Q: What does ML-r2SCAN+U give for Mn15O16 in P-1?
A: The elastic constant (C12) is 106 GPa.

Task: estimate the ML-r2SCAN meta-GGA result for Mn5GeS8 in F-43m.
Answer: elastic constant (C12) 63 GPa